## orthorhombic Zn3BeS4 in Pmn21
ML-r2SCAN meta-GGA results
maximum squared thickness-shear coupling factor: 0.1 %